Machine-learning estimates, not calculations

estimated r2SCAN run on tetragonal SrTiO3, N interstitial in charge state +1 finished: migration enthalpy = 1.28 eV
ML-predicted r2SCAN run on GaP (F-43m), migration of interstitial Ta, zinc-blende, charge +1 finished: rate-limiting migration barrier = 1.61 eV
estimated r2SCAN run on W, N_W-V_W pair, bcc finished: long-range migration barrier = 1.73 eV
ML-estimated r2SCAN run on ZrSiO4, In interstitial with charge +3, zircon-type finished: energy barrier for diffusion (excluding formation) = 0.36 eV
surrogate r2SCAN run on 4H-SiC, Bi on the Si site paired with a Si vacancy in charge state 0 finished: diffusion barrier = 5.17 eV
surrogate r2SCAN run on BeO (P63mc), vacancy-mediated Cl diffusion, wurtzite, on O's site, paired with a vacancy of O, charge +3 finished: migration enthalpy = 2.75 eV
surrogate r2SCAN run on GaSb (F-43m), Sn atom at an interstitial site in the 0 charge state, zinc-blende finished: diffusion barrier = 0.73 eV
ML-predicted HSE06 run on ZrO2, Sb_int(+3), tetragonal finished: activation energy for migration = 1.87 eV